Crystal  Space group  Functional  Remark  Estimated E_gap [eV]
NaAg2I3  Cmcm  ML-DFT-HSE06  -  3.26
Fr2YbF4  I-42d  ML-GW (G0W0 from HSE06)  -  2.82
BiCe6O12  R-3  ML-DFT-HSE06  -  0.00
FrIr2B2  Pmm2  ML-DFT-HSE06  -  0.00
NaHICl  Cm  ML-DFT-HSE06  -  5.00
BiIn15O35Pb8S5  Cm  ML-DFT-HSE06  -  2.59
RbSeTeU  R3m  ML-DFT-HSE06  -  0.96
NiAg2Ge2TeO9  Cmme  ML-DFT-HSE06  -  1.94
F6FeHg3O2  R-3m  ML-DFT-HSE06  -  0.00
O6STe  P2/c  ML-DFT-HSE06  -  2.93
Ca3PSb  P21/c  ML-DFT-HSE06  -  1.52
thulium oxyorthosilicate  P21/c  ML-DFT-HSE06  4f levels left out  6.62